Within ML-r²SCAN+rVV10 with HSE06 band edges, SnS monolayer supported on Ir(111) (remark: this method failed a lab check) is found to have an electron barrier of 1.0 eV.